Surrogate-model predictions for materials that may not exist

Within an ML model of a learned potential, amorphous 82.4SiO2·17.6Al2O3 is found to have a density of 2.31 g/cm³.

a-Si0.76Ti0.24O1.106N0.596 was studied in an ML model of a learned potential, where its density equals 2.87 g/cm³.

a-Ga14Ge5As32Se15S34 was studied in an ML model of a learned potential, where its density equals 3.79 g/cm³.

a-Mg11Ge24As12Se11S42 was studied in an ML model of a learned potential, where its density equals 3.29 g/cm³.

amorphous 94.2TeO2·5.8Y2O3 was studied in an ML model of a learned potential, where its density equals 4.74 g/cm³.

Within an ML model of a learned potential, amorphous 82.4SiO2·13.5Al2O3·4.1Ta2O5 is found to have a density of 2.63 g/cm³.

Within an ML model of a learned potential, amorphous 50SiO2·31SrO·19TiO2 is found to have a density of 3.33 g/cm³.

Within an ML model of a learned potential, amorphous 56Al2O3·16.4Y2O3·27.6SiO2 is found to have a density of 3.31 g/cm³.

Within an ML model of a learned potential, a-Si0.72Al0.28O0.93N0.62 is found to have a density of 2.73 g/cm³.

amorphous 46SrO·42SiO2·12MgO was studied in an ML model of a learned potential, where its density equals 3.58 g/cm³.

Within an ML model of a learned potential, a-Ga7Si4As54Te8Se27 is found to have a density of 4.52 g/cm³.

Within an ML model of a learned potential, a-Sn33Ga10Sb28Se29 is found to have a density of 5.51 g/cm³.

a-Ga23Si16Te47Se14 was studied in an ML model of a learned potential, where its density equals 4.51 g/cm³.

Within an ML model of a learned potential, amorphous Al50Cr50 oxynitride with 24% N is found to have a density of 3.69 g/cm³.

amorphous Si59Co21Al20 oxide was studied in an ML model of a learned potential, where its density equals 2.53 g/cm³.

Within an ML model of a learned potential, amorphous Sb77Y17W6 oxynitride with 38% N is found to have a density of 5.34 g/cm³.

a-Ga3Se33S64 was studied in an ML model of a learned potential, where its density equals 2.77 g/cm³.

a-Ga26Si18Te32Se24 was studied in an ML model of a learned potential, where its density equals 4.39 g/cm³.

Within an ML model of a learned potential, amorphous Sb24Ge18Se41Te17 is found to have a density of 5.07 g/cm³.

Within an ML model of a learned potential, amorphous 96SiO2·4TiO2 is found to have a density of 2.17 g/cm³.

Within an ML model of a learned potential, a-As13Te34S53 is found to have a density of 3.96 g/cm³.

Within an ML model of a learned potential, a-Ga22Ge25Si21S32 is found to have a density of 3.67 g/cm³.

amorphous 56.8TiO2·23.5La2O3·19.8GeO2 was studied in an ML model of a learned potential, where its density equals 5.10 g/cm³.

Within an ML model of a learned potential, a-Ge9Sb27Se64 is found to have a density of 4.83 g/cm³.